A machine-learned model estimated all of the following values to approximate the stated functional; they are not calculations or measurements. Some random noise has been added.

With exchange and correlation described by surrogate HSE06, the complex binding energy (sum of the two neutral formation energies minus that of the neutral pair) for N at a site normally held by F and one As atom in place of a host F atom in adjacent positions in the fluorite CaF2 lattice is 4.5 eV.
For the defect-pair binding energy of the first-neighbour pair formed by the Nb interstitial and In occupying one Ti site in TiO2 (I41/amd) (remark: all defects neutral), surrogate HSE06 yields 3.6 eV.
Using surrogate HSE06, we find that the neutral-state binding energy for rhombohedral LaAlO3 with the V_O defect sitting right next to P on the La sublattice is about 1.0 eV.
Surrogate HSE06 predicts the pairing energy (isolated neutral defects minus neutral pair, positive if bound) for the nearest-neighbour configuration of Br substituting for Se and Au substituting for Mo in monolayer MoSe2 to be 2.1 eV.
The neutral-pair binding energy (positive when the pair is more stable than its separate neutral parts) that surrogate HSE06 assigns to a pair of adjacent defects in Al2O3 (R-3c) comprising Sn at a site normally held by Al and the N_O substitutional defect is 5.5 eV.
For the F_i defect in the first coordination shell of a single Ba atom replacing Ga in GaN, surrogate HSE06 gives the binding energy (neutral pair relative to its separate neutral parts, positive if bound) as 1.7 eV.
With surrogate HSE06, the pair binding energy for a pair of adjacent defects in WS2 (P63/mmc) comprising interstitial Al and Te occupying one S site (remark: all defects neutral) is -0.4 eV.
Our surrogate HSE06 estimate of the pair binding energy (neutral charge states, negative if unbound) for the first-neighbour pair formed by substitutional Si on the F site and interstitial Pt in CaF2 is about 6.7 eV.
Within surrogate HSE06, the binding energy (neutral pair relative to its separate neutral parts, positive if bound) for C on the P sublattice next to the O_P substitutional defect in InP comes to about 1.1 eV.
In surrogate HSE06, the neutral-state binding energy associated with a pair of adjacent defects in monoclinic ZrO2 comprising N at a site normally held by O and Au at an interstitial site is 1.5 eV.
Property: pair stabilization energy (energy saved by combining two neutral defects into a neutral complex); system: the centre in zinc-blende CdTe resulting from the capture of an extra Al atom between lattice sites by a vacancy left by a missing Cd atom; surrogate HSE06 value: 4.1 eV.
In the case of a single Zr interstitial in the first coordination shell of H occupying one O site in SiO2 (remark: all defects neutral), the pair binding energy from surrogate HSE06 is 2.1 eV.
The neutral-pair binding energy (positive when the pair is more stable than its separate neutral parts) obtained with surrogate HSE06 for one W atom in an interstitial position adjacent to an extra Sc atom between lattice sites in HfSiO4 is 0.50 eV.
With exchange and correlation described by surrogate HSE06, the binding energy for one Se atom in place of a host C atom and Co occupying one Si site on neighbouring sites in 4H-SiC (remark: all defects neutral) is 3.7 eV.
In the surrogate HSE06 description of an extra Al atom between lattice sites and one F atom in an interstitial position side by side in zinc-blende GaSb, the neutral-pair binding energy (positive when the pair is more stable than its separate neutral parts) is 1.65 eV.
